Estimates, from a fitted model

For each compound: ML-estimated lattice parameter a [nm]; ML-estimated formation enthalpy [eV per atom]; ML-estimated Debye temperature [K]; ML-estimated incompressibility [GPa]; ML-estimated point of fusion [K]
AgZnBe2Au2O6F (P63/m, hexagonal): 0.773 -1.4 301 102 1200
Ni1.98V0.873Ti0.097Al1.05 (Fm-3m, cubic): 0.6286 -0.37 369 175 1600
P-3m1 Sr0.05Ca2.95ZnSb2O9: 0.5893 -2.5 483 148 1900
SmCr6Ge6 (P6/mmm, hexagonal): 0.5132 -0.26 464 121 1500
P6/mmm GdCo2Ru3: 0.5178 -0.12 314 174 1700
TbTlS (P-62m, hexagonal): 0.4371 -1.4 180 61 1600
R-3 CsPdF6: 0.822 -1.8 177 17.4 570
LaSc0.88Sb0.4Bi0.6 (I4/mmm, tetragonal): 0.4703 -1.0 211 60 1900
Mo0.81Zr0.034Os0.06C1.94 (P6/mmm, hexagonal): 0.4374 0.00 682 294 2500
LaZrSb (P4/nmm, tetragonal): 0.4381 -1.0 227 69 2100
SrYbGe4N7 (P63mc, hexagonal): 0.645 -0.71 495 150 2000
R-3c In1.3Al0.7O3: 0.4780 -2.4 541 195 2100
NaZnB3F12 (R3, rhombohedral): 0.930 -3.0 278 18.9 460
Mg4CsAs3 (P4/mmm, tetragonal): 0.4409 -0.79 273 30.1 1600
I4/mmm HgSbBrO2: 0.5287 -1.0 171 41.4 820
LiBa4Sb3O12 (P63mc, hexagonal): 0.656 -2.5 398 117 1800